Predictions of a model fitted to DFT for materials that may not exist.

ScPt(110) [Pm-3m]/PbPo(111) [Fm-3m] interface / ML-r2SCAN+rVV10 with HSE06 band edges (remark: this method failed a lab check) / electron barrier -0.46 eV
Cu(111) [Fm-3m]/GdAlO3(110) [Pnma] interface / ML-r2SCAN+rVV10 with HSE06 band edges (remark: this method failed a lab check; 4f levels left out) / electron barrier 3.04 eV
Ti5Al2C3(0001) [R-3m]/Gd3GaO6(110) [Cmc2_1] interface / ML-r2SCAN+rVV10 with HSE06 band edges (remark: this method failed a lab check; 4f levels left out) / electron barrier 1.27 eV
Mo2C(010) [Pbcn]/BaO2(001) [I4/mmm] interface / ML-r2SCAN+rVV10 with HSE06 band edges (remark: this method failed a lab check) / electron barrier 2.48 eV
HfGe2(010) [Cmcm]/Mg3Nb6O11(11-20) [P-3m1] interface / ML-r2SCAN+rVV10 with HSE06 band edges (remark: this method failed a lab check) / electron barrier 0.51 eV
TaC(100) [Fm-3m]/La2Si2O7(011) [P2_1/c] interface / ML-r2SCAN+rVV10 with HSE06 band edges (remark: this method failed a lab check) / electron barrier 3.43 eV
Cmcm TiSi2(010) on Fm-3m K2O(111) / ML-r2SCAN+rVV10 with HSE06 band edges (remark: this method failed a lab check) / electron barrier 2.55 eV
TiAl3(112) [I4/mmm]/GaSb(110) [F-43m] interface / ML-r2SCAN+rVV10 with HSE06 band edges (remark: this method failed a lab check) / electron barrier 0.43 eV
Rh(100) [Fm-3m]/Ag2BaSnS4(010) [I222] interface / ML-r2SCAN+rVV10 with HSE06 band edges (remark: this method failed a lab check) / electron barrier 1.15 eV
PdCu3(110) [Pm-3m]/GaP(110) [F-43m] interface / ML-r2SCAN+rVV10 with HSE06 band edges (remark: this method failed a lab check) / electron barrier 1.36 eV
Nb5N6(0001) [P6_3/mcm]/GeSb2Te4(0001) [R-3m] interface / ML-r2SCAN+rVV10 with HSE06 band edges (remark: this method failed a lab check) / electron barrier -0.32 eV
Fm-3m ZrC(100) on P63/mmc BaAgP(10-12), fit 3 / ML-r2SCAN+rVV10 with HSE06 band edges (remark: this method failed a lab check) / electron barrier 0.60 eV
P63/mmc Ti2GaN(0001) on Pm-3m TlBr(110), fit 2 / ML-r2SCAN+rVV10 with HSE06 band edges (remark: this method failed a lab check) / electron barrier 0.11 eV
Ag2F(10-10) [P-3m1]/K2S(111) [Fm-3m] interface / ML-r2SCAN+rVV10 with HSE06 band edges (remark: this method failed a lab check) / electron barrier 1.95 eV
P-3m1 NiTe2(0001) on I41/amd TbVO4(100) / ML-r2SCAN+rVV10 with HSE06 band edges (remark: this method failed a lab check; 4f levels left out) / electron barrier 0.65 eV
PtSn2(111) [Fm-3m]/CdBr2(0001) [P6_3mc] interface / ML-r2SCAN+rVV10 with HSE06 band edges (remark: this method failed a lab check) / electron barrier 0.28 eV